Machine-learning estimates, not calculations

surrogate DFT (r2SCAN) predicts that vacancy-assisted diffusion of substitutional arsenic on silicon sites in 3C-SiC (charge state -2) has a migration barrier of 3.3 eV.